Neither calculated nor measured, every value below is a machine-learned model's estimate of what the named method would find. Some random noise has been added.

Here the interfacial work of separation (both surfaces relaxed, impurity retained by the one that binds it more strongly) for the Ir(111)/YF₃(111) interface with 6.7 atoms/nm² of nitrogen (remark: not checked against measurements) is given by ML-predicted r²SCAN as about 0.19 J/m².
The value we adopt for the ML-predicted r²SCAN relaxed work of adhesion of In(101) on Si₂N₂O(010) with 2.3e14 nitrogen atoms per square centimetre trapped beneath the film (remark: not checked against measurements) is about 1.73 J/m².
In the ML-predicted r²SCAN description of the Sn(100)/C49-structured TiSi₂(010) interface after the addition of nitrogen impurities at 2.7e14 cm⁻² (remark: not checked against measurements), the separation energy per unit area (after relaxation, impurity kept on the side that minimizes the energy) is about 0.93 J/m².
In the ML-predicted r2SCAN+rVV10 description of the Na(110)/TiO2-terminated SrTiO₃(001) stack with 13.2 atoms/nm² of silicon between the layers (remark: this method failed a lab check: a work of adhesion's change between two substrates), the relaxed interfacial work of separation is 0.81 J/m².
The ML-predicted r2SCAN+rVV10 number for the relaxed film-substrate work of separation of the Ag(111)/N-terminated Ta₂N(112̄1) interface after the addition of 0.60 ML of hydrogen (remark: this method has passed no lab check, and failed one on pairs that react) is 1.1 J/m².
If you need the relaxed interfacial work of separation for a film of Cd(0001) on NiGe(111) with carbon at a dose of 7.4e14 cm^-2 at the interface (remark: this method has passed no lab check, and failed one on pairs that react), ML-predicted r2SCAN+rVV10 gives 0.43 J/m².
Our ML-predicted r2SCAN+rVV10 estimate of the relaxed work of adhesion for Sn(100)/Pd₂Si(101̄1) with 11.0 atoms/nm² of boron between film and substrate (remark: this method has passed no lab check, and failed one on pairs that react) is 1.31 J/m².
We report the ML-predicted r²SCAN film-substrate work of separation (including relaxation, with the impurity remaining on the surface where it is more stable) for an overlayer of Sn(100) on CeO₂(111) with a sheet density of 1.0e15 boron atoms per cm² at the buried interface (remark: not checked against measurements) as 0.4 J/m².
Modelling an interface holding oxygen at a dose of 7.4e14 cm^-2 between Ni(001) and LiTaO₃(112̄0) (remark: this method failed a lab check: a work of adhesion's change between two substrates) with ML-predicted r2SCAN+rVV10, one finds that the work of separation after relaxation is about 1.2 J/m².
Going by ML-predicted r²SCAN, the work of adhesion (energy per area to part the interface into relaxed surfaces, leaving the impurity where the energy is lower) for the Bi(0001)/MoO₂(1̄01) interface with chlorine at a dose of 8.9e14 cm^-2 (remark: not checked against measurements) should be about 0.3 J/m².
Checked the ML-predicted r²SCAN work of separation for the Ti(0001)/SnO₂(110) junction incorporating silicon at 0.33 monolayer coverage (remark: not checked against measurements) and got 4.32 J/m².
